| Formula | Space group | Theory | Predicted band gap [eV] |
|---|---|---|---|
| Ba8 Cu9 Mg3 Sn4 | Pm-3 | ML-r2SCAN | 0.00 |
| Bi1 F1 Se5 | P1 | ML-r2SCAN+rVV10 | 0.89 |
| N4 Rh5 Sc2 | Pbam | ML-r2SCAN | 0.00 |
| Cl6 In1 Li1 U1 | P-31c | ML-r2SCAN+U+rVV10 | 1.42 |
| Co1 S4 Se1 W2 | Cmcm | ML-r2SCAN+rVV10 | 0.08 |
| C2 Mn1 Ti1 | P63/mmc | ML-r2SCAN | 0.00 |
| Ga1 H1 Ni3 | Pm-3m | ML-r2SCAN | 0.00 |
| Ca1 Ge6 Ir10 Y4 | Im-3m | ML-OFR2 | 0.00 |